ML-r2SCAN gives Sr₁₅Ge₆Sb₂₀As₄ [C2] an ε_s of 19.8.

ML-r²SCAN+rVV10 with HSE06 band edges predicts that the ZrSiS/single-layer InSe junction (remark: this method failed a lab check) has an E_c − E_F at the interface of 0.72 eV.

ML-r2SCAN predicts that SrVO₃ on top of Si(001) has an interfacial energy of -1.72 J m⁻².

ML-r2SCAN predicts that the W₄AlSnC₂(101̄1) surface [P6̄m2] has a surface energy of 1.64 J m⁻².

ML-r²SCAN and r²SCAN+rVV10 predicts that CdBSbSe [R3m] has an ε_s of 12.1.

ML-r2SCAN gives sillenite-type Bi₁₂SiO₂₀ an α_V/3 at room temperature of 16.2 ppm/°C.

ML-r²SCAN with HSE06 band edges gives a substitutional samarium impurity at the aluminum site in ordered In₁.₅Al₀.₅O₃ [R3̄] (in the growth limit that most favours this defect) (remark: further charges may be stable) a formation energy (E_F = E_g/2) of 2.03 eV.

ML-r²SCAN+rVV10 predicts that Sn₆H₁₆N₄S₆ [P2₁/c] has a predicted energy gap of 2.04 eV.

ML-r²SCAN+rVV10 with HSE06 band edges gives monolayer PdS2 on Ir(111) (remark: this method failed a lab check) an E_c − E_F at the interface of 0.75 eV.

ML-HSE06 + spin-orbit coupling gives ZnS0.1875Se0.8125/Ge on ZnS0.5Se0.5(110) (remark: this method failed a lab check) a valence band step from Ge to ZnS₀.₁₈₇₅Se₀.₈₁₂₅ of -1.74 eV.

ML-r²SCAN+rVV10 with HSE06 band edges predicts that a Ge atom occupying an As lattice site (Ge_As) in Ba₃In₃As₅ [R3̄c] (remark: further charges may be stable) has a charge-state transition level (0/−) referenced to the VBM of 0.30 eV.

ML-HSE06 with spin-orbit coupling where it matters, averaged at 300 K, over all directions predicts that Mg₂SeS [P4̄m2] has a HSE06 mean hole effective mass m_h* of 1.25 m0.

ML-r2SCAN gives the a-SiO₂/a-HfO₂ interface with Sc–Pb oxide interlayer (cation ratio 75:25) (remark: a learned potential made the glass; this method failed a lab check; the HfO2 is largely crystalline) a threshold voltage shift of -0.342 V.

ML-r²SCAN+rVV10 gives LaAgSb [P63/mmc] (remark: without LO-TO splitting) a highest phonon wavenumber at q = 0 (without LO–TO splitting) of 154 cm⁻¹.

ML-r2SCAN gives a BaY/SiO₂ gate stack (remark: a learned potential made the glass; this method failed a lab check) a gate electrode EWF of 2.81 eV.

ML-r2SCAN gives amorphous Co54Zr30Ti11W5 (remark: a learned potential made the glass) a density ρ of 8.17 g/cc.

ML-r2SCAN predicts that Be₂Ge₃O₈ [Pmn2₁] has a r2SCAN-BTE orientationally averaged lattice thermal conductivity at room temperature in the isotopically pure limit of 26.9 W/mK.

ML-r²SCAN+rVV10 predicts that MgCd2As2 [Pm] has a formation energy from the elements of -0.36 eV/atom.

ML-HSE06 gives the (011) surface of In2Te2Se [P21] (from the bulk band edges) an IP of 5.95 eV.

ML-r2SCAN gives MnNb2Sn3Se4S4 [Cmcm] an ω_p of 1.60 eV.

ML-r2SCAN predicts that the SrIAsO₆(0001) surface [P312] has an IP of 4.11 eV.

ML-GW (G₀W₀@r²SCAN) predicts that CsLa₂TlO₆ [P6₃/mmc] has a predicted energy gap of 3.42 eV.

ML-r²SCAN+rVV10 predicts that amorphous N80Sn20 oxynitride with 11% N (remark: a learned potential made the glass) has a Young's modulus of 42.3 GPa.

ML-r2SCAN gives a neutral O vacancy defect (Vac_O) in NaBa₃Ca₄Ir₄Ta₄O₂₄ [P4̄3m] (under oxygen-rich conditions) an E_form of 4.27 eV.